At the ML-r2SCAN+rVV10 with HSE06 band edges level, RuP₂ (010) (Pnnm) on top of BaS₃ (101) (P-42₁m), coincidence cell 2 shows a conduction offset (film less substrate) of -1.22 eV.